# A fitted model's guesses for materials that may not exist

Compound	Space group	Case	Method	Remark	Result
Al$_{2}$O$_{3}$-La$_{2}$O$_{3}$-ZrO$_{2}$-SiO$_{2}$ glass (molar ratio 61.3:18.9:12.6:7.2)	-	-	ML-r²SCAN	a learned potential made the glass	static dielectric constant ε$_{0}$ 13
Zn$_{2}$Cd$_{2}$TeSe$_{3}$	No. 5	(100) surface	ML-r2SCAN+rVV10	-	ionization potential (IP) 5.8 eV